Surrogate-model predictions

| Formula | Case | Method | Result |
|---|---|---|---|
| monoclinic hafnia | boron–nitrogen defect pair (B_Hf–N_i) | ML-HSE06 hybrid DFT | binding energy of the complex for neutral defects (energy released on pairing) 3.67 eV |
| 4H-silicon carbide | boron–antimony defect pair (BSi–SbC) | ML-estimated HSE06 hybrid DFT | binding energy of the complex for (B_Si-Sb_C)¹⁺ formed from B_Si⁰ + Sb_C¹⁺ (energy released on pairing) 2.26 eV |